# Output of a DFT surrogate for materials that may not exist (not first-principles results)

At the ML-r²SCAN level, Ir<sub>4</sub>Zn in I4/m, #87 shows an imaginary part of the interband dielectric function at 1.5 eV of 57.6.
According to ML-r²SCAN, Ti3NiGe4Pt4 in I4/mcm has an imaginary part of the interband dielectric function at 1.5 eV of 28.2.